# Properties predicted by machine learning for real and hypothetical materials (not calculations)

ML-r²SCAN+rVV10 predicts that a Ho2PuO2(107) slab (space group I4/mmm, #139) has a surface energy of 1.30 J/m2.
ML-DFT (r2SCAN) gives a ZrHf16Y15N32(100) slab (space group P-4m2, #115) a surface energy of 1.42 J/m2.
ML-DFT (r2SCAN) gives the (111) surface of Ca8Si5 (space group C2/m) a surface energy of 0.70 J/m2.
ML-DFT (r2SCAN) gives the (10-11) surface of MnCo2 (space group P63/mmc) a surface energy of 2.23 J/m2.
ML-DFT (r2SCAN) predicts that a Pd6TiCs(331) slab (space group Fm-3m, #225) has a surface energy of 0.84 J/m2.
ML-DFT (r2SCAN) predicts that a Fe2O3(10-14) slab (space group P63/mmc, #194) has a surface energy of 1.17 J/m2.
ML-DFT (r2SCAN) gives a RuMoAs2(101) slab (space group P21, #4) a surface energy of 1.22 J/m2.
ML-DFT (r2SCAN) predicts that the (100) surface of ThFeCoSiGe (space group I-4) has a surface energy of 1.56 J/m2.
ML-r²SCAN+rVV10 gives a MgCaBaSbP(100) slab (space group Cmc21, #36) a surface energy of 0.94 J/m2.
ML-DFT (r2SCAN) predicts that an YTe5N5(201) slab (space group C2/m, #12) has a surface energy of 0.10 J/m2.
ML-DFT (r2SCAN) predicts that the (111) surface of Co14Ir (space group P42/mnm) has a surface energy of 2.46 J/m2.
ML-DFT-PBEsol predicts that a GaAl3Ta5B16(010) slab (space group Cm, #8) has a surface energy of 2.11 J/m2.
ML-DFT (r2SCAN) gives a PtRu2U(101) slab (space group P4/mmm, #123) a surface energy of 2.25 J/m2.
ML-DFT (r2SCAN) predicts that the (0001) surface of Sc2Co3Ga (space group P63/mmc) has a surface energy of 1.90 J/m2.
ML-DFT (r2SCAN) gives a Rh4Fe3(40-1) slab (space group C2/m, #12) a surface energy of 2.26 J/m2.
ML-r²SCAN+rVV10 predicts that an AlHoSeS2(101) slab (space group Pnma, #62) has a surface energy of 0.77 J/m2.